Surrogate-model predictions

formula & method & ideal work of separation (W_sep) [J/m2] \\
\hline
film of hexagonal Sr(10-11) on tetragonal Hf3Te2(001) & estimated r2SCAN+rVV10 & 1.04 \\